{"compound": "orthorhombic lithium gold selenide LiAuSe(010)", "space_group": "Fddd", "method": "ML-r2SCAN", "energy of occupied surface states above the valence band maximum [eV]": 0.182}
{"compound": "tetragonal MnNa₂GeS₄(110)", "space_group": "I-4", "method": "ML-r2SCAN", "energy of occupied surface states above the valence band maximum [eV]": 0.275}
{"compound": "Mg2Nb2O7", "space_group": "C2/m", "system": "(021) surface", "method": "ML-r2SCAN", "energy of occupied surface states above the valence band maximum [eV]": 0.63}
{"compound": "orthorhombic copper molybdenum oxide Cu₂MoO₄(111)", "space_group": "Fddd", "method": "ML-r2SCAN", "energy of occupied surface states above the valence band maximum [eV]": 0.147}
{"compound": "orthorhombic barium aluminum oxide Ba₃Al₄O₉(100)", "space_group": "Cmcm", "method": "ML-r2SCAN", "energy of occupied surface states above the valence band maximum [eV]": 0.330}
{"compound": "triclinic cadmium ruthenium rhodium oxide Cd₂RuRhO₈(110)", "space_group": "P1", "method": "ML-r2SCAN", "energy of occupied surface states above the valence band maximum [eV]": 0.156}
{"compound": "monoclinic BiNa₂IO₆(010)", "space_group": "P2₁/c", "method": "ML-r2SCAN", "energy of occupied surface states above the valence band maximum [eV]": 0.179}
{"compound": "monoclinic ZnNF₂(100)", "space_group": "C2/m", "method": "ML-r²SCAN+U+rVV10", "energy of occupied surface states above the valence band maximum [eV]": 0.291}
{"compound": "Ba(OCN)2", "space_group": "C2/c", "system": "(001) surface", "method": "ML-r2SCAN", "energy of occupied surface states above the valence band maximum [eV]": 0.208}
{"compound": "monoclinic CaNaB₅O₉(011)", "space_group": "P2₁/c", "method": "ML-r2SCAN", "energy of occupied surface states above the valence band maximum [eV]": 0.93}
{"compound": "tetragonal platinum aluminum tantalum oxide PtAlTaO₆(100)", "space_group": "P4₂nm", "method": "ML-r2SCAN", "energy of occupied surface states above the valence band maximum [eV]": 0.387}
{"compound": "orthorhombic copper titanium nitride CuTiN₂(110)", "space_group": "Pna2₁", "method": "ML-r2SCAN", "energy of occupied surface states above the valence band maximum [eV]": 0.187}